Machine-learning estimates, not calculations

ML-hybrid DFT (HSE06) predicts that the complex formed by chlorine at an interstitial site and scandium substituting for calcium in fluorite CaF$_{2}$ has a binding energy E$_{b}$ ($\mathrm{Sc_{Ca}}$[+1] + $\mathrm{Cl_{i}}$[0] → ($\mathrm{Sc_{Ca}}$–$\mathrm{Cl_{i}}$)[+1], > 0 is attractive) of 0.27 eV.